Machine-learning estimates, not calculations

crystal & theory & remark & result \\
\hline
Ba2ZnSb2(010) (Ibam)/CuBS2(101) (I-42d) & surrogate r²SCAN+rVV10 & - & work of interfacial separation 1.07 J/m2 \\
CoGa(110) (Pm-3m)/Ag2SO4(011) (Fddd) & surrogate r²SCAN+rVV10 & this method failed a lab check: work of separation & work of interfacial separation 1.41 J/m2 \\
BeSe(100) (F-43m)/PbTe(100) (Fm-3m) & surrogate r²SCAN+rVV10 & - & work of interfacial separation 0.52 J/m2 \\
Ca3BN3(110) (P4/mmm)/Mg2Sn(111) (Fm-3m) & surrogate r²SCAN+rVV10 & - & work of interfacial separation 1.41 J/m2 \\
Pm-3m BaMoO3(111) on Fddd TiSi2(001) & surrogate r²SCAN+rVV10 & - & work of interfacial separation 3.26 J/m2 \\
P63/mmc AuSn(0001) on Pnma PtGe(001) & surrogate r²SCAN+rVV10 & - & work of interfacial separation 1.81 J/m2 \\
HgCdTe2(100) (P-4m2) [zincblende (110)]/Ca4P2O(001) (I4/mmm) & surrogate r²SCAN+rVV10 & - & work of interfacial separation 0.71 J/m2 \\
BaSnO3(100) (Pm-3m)/Cu2ZnGeTe4(001) (I-4) & surrogate r²SCAN+rVV10 & - & work of interfacial separation 1.61 J/m2 \\
R3m NiS(11-20) on I4/mmm NbGa3(101) & surrogate r²SCAN+rVV10 & - & work of interfacial separation 1.74 J/m2 \\
Nb3B4(001) (Immm)/Ag2SiO3(010) (P212121) & surrogate r²SCAN+rVV10 & this method failed a lab check: work of separation & work of interfacial separation 2.73 J/m2 \\
Fm-3m LiF(100) on I4/mcm SrS2(001) & surrogate r²SCAN+rVV10 & - & work of interfacial separation 0.2 J/m2 \\
Ni3Sn4(20-1) (C2/m)/V2O5(001) (P21/m) & surrogate r²SCAN+rVV10 & this method failed a lab check: work of separation & work of interfacial separation 1.03 J/m2 \\
Ru2Si(100) (Pnma)/CrSb(10-10) (P63/mmc) & surrogate r²SCAN+rVV10 & - & work of interfacial separation 3.43 J/m2 \\
SrS(100) (Fm-3m)/K2SnCl6(100) (Fm-3m) & surrogate r²SCAN+rVV10 & - & work of interfacial separation 0.19 J/m2 \\
Sn(100) on CoSi(001) (FeSi structure) & surrogate r²SCAN+rVV10 & this method has passed no lab check, and failed one on pairs that react & work of separation (WoS) 1.82 J/m2 \\
Ti8C5(01-12) (R-3m)/Ni3Se2(10-11) (R32) & surrogate r²SCAN+rVV10 & - & work of interfacial separation 2.5 J/m2 \\
Ti(10-11) (P63/mmc)/TiGa3(112) (I4/mmm) & surrogate r²SCAN+rVV10 & - & work of interfacial separation 3.68 J/m2 \\
MgGeAs2(001) (I-42d)/GeTe(11-20) (R3m) & surrogate r²SCAN+rVV10 & - & work of interfacial separation 0.87 J/m2 \\
Ti3Al(10-10) (P63/mmc)/C(111) (Fd-3m) & surrogate r²SCAN+rVV10 & this method failed a lab check: work of separation & work of interfacial separation 6.32 J/m2 \\
TaN(100) (Fm-3m)/NbAs2(001) (C2/m) & surrogate r²SCAN+rVV10 & - & work of interfacial separation 2.98 J/m2 \\
Al4C3(0001) (R-3m)/Bi2Te3(0001) (R-3m) & surrogate r²SCAN+rVV10 & - & work of interfacial separation 0.38 J/m2 \\
polar orthorhombic hafnia-type ZrO2(110) covered by Cu(001) & surrogate r²SCAN+rVV10 & this method failed a lab check: a work of adhesion's change between two substrates & work of separation (WoS) 1.45 J/m2 \\
Co2FeAl(100) (Fm-3m)/LaAlO3(01-12) (R-3c) & surrogate r²SCAN+rVV10 & this method failed a lab check: work of separation & work of interfacial separation 1.34 J/m2 \\
V-ended V3Si(111) covered by Rh(001) & surrogate r²SCAN+rVV10 & this method has passed no lab check, and failed one on pairs that react & work of separation (WoS) 5.75 J/m2 \\